README: all listed values are machine-learned estimates of what the stated method would give and should not be cited as calculations or measurements. Some random noise has been added.

Estimated r2SCAN | Sn at a site normally held by Si at the plane of contact between a-HfO$_2$ and Si$_3$Ge(001) (remark: an idealized interface; a learned potential made the glass) | bulk-to-interface segregation energy | 0.4 eV
The value we adopt for the estimated r2SCAN best-site segregation energy of the BaGe (relaxed from COD 2311050)/Si(111) interface with Al at a site normally held by Si (remark: an idealized interface) is -1.4 eV.
Estimated r2SCAN | W at an interstitial site at an interface site in the Er$_3$Si$_5$/Ge(100) stack (remark: an idealized interface) | bulk-to-interface transfer energy (dopant energy at the best interface site minus that in the semiconductor) | about -2.8 eV
For the Yb/Si(111) interface with an interstitial Fe atom (remark: an idealized interface), estimated r2SCAN gives the interface segregation energy (lowest-energy interface site minus semiconductor bulk site) as -1.8 eV.
For substitutional In where TiSi$_2$ (C54) meets SiGe(110) (remark: an idealized interface), we find the estimated r2SCAN segregation energy per dopant atom to be -0.3 eV.
Using estimated r2SCAN, we find that the dopant segregation energy for an extra Pt atom between lattice sites in the interfacial region of Sb (arsenic type)/Si(110) (remark: an idealized interface) is -1.4 eV.
In estimated r2SCAN, the dopant segregation energy (best interface site relative to the semiconductor interior, negative if the interface is preferred) associated with substitutional N at an interface site in the ZrGe/Si(111) stack (remark: an idealized interface) is -3.8 eV.
Turning to an interface between La and Ge(100) containing a single S interstitial (remark: an idealized interface), the estimated r2SCAN segregation energy per dopant atom amounts to -4.4 eV.
We report the estimated r2SCAN interface segregation energy (lowest-energy interface site minus semiconductor bulk site) for Ti at an interstitial site sitting between the Lu film and the Si(110) surface (remark: an idealized interface) as about -1.67 eV.
Estimated r2SCAN predicts the interfacial dopant segregation energy for one Se atom in place of a host Ge atom where Be meets Ge(110) (remark: an idealized interface) to be -1.8 eV.
Result for N at an interstitial site at the plane of contact between CaBi$_2$ (relaxed from COD 7226121) and Si(100) (remark: an idealized interface), estimated r2SCAN level, segregation energy per atom (most stable interface position minus a position inside the semiconductor): -2.0 eV.
Density functional theory with estimated r2SCAN puts the segregation energy (final minus initial energy as the dopant leaves the semiconductor interior for the best interface site) for a single Ti interstitial placed at the Sc$_3$Si$_5$ (AlB2 type with ordered vacancies)-on-SiGe(110) interface (remark: an idealized interface) at -2.1 eV.
Evaluating the interface segregation energy (referenced to the dopant inside the semiconductor, negative if the best interface site attracts it) for a single Au interstitial at the boundary between Si(111) and a film of PtGe (remark: an idealized interface) with estimated r2SCAN gives -2.26 eV.
If you need the dopant segregation energy (positive if the dopant prefers the semiconductor interior to every interface site) for Ta at an interstitial site where V$_3$Ge meets SiGe(100) (remark: an idealized interface), estimated r2SCAN gives -3.1 eV.
